Values estimated by a neural network for known or invented materials (not simulated directly):

We ran ML-DFT-r2SCAN on an isolated V solute atom in alpha-Al and found that its ΔH_sol (elemental solute reference) is -0.74 eV.
We ran ML-DFT-r2SCAN on an isolated Ga solute atom in β-Ti and found that its ΔH_sol (elemental solute reference) is -1.21 eV.
We ran ML-DFT-r2SCAN on an isolated Ir solute atom in Sn [I4/mmm] and found that its ΔH_sol (elemental solute reference) is 0.41 eV.
We ran ML-r2SCAN+rVV10 on an isolated Sc solute atom in Sb [R-3m] and found that its ΔH_sol (elemental solute reference) is -0.68 eV.
We ran ML-DFT-r2SCAN on an isolated Mg solute atom in fcc Ag and found that its ΔH_sol (elemental solute reference) is -0.55 eV.
We ran ML-DFT-r2SCAN on a dilute Co solute in W [Im-3m] and found that its ΔH_sol (elemental solute reference) is 1.19 eV.
When an isolated Cu solute atom in fcc In is calculated with ML-DFT-r2SCAN, the ΔH_sol (elemental solute reference) is 0.72 eV.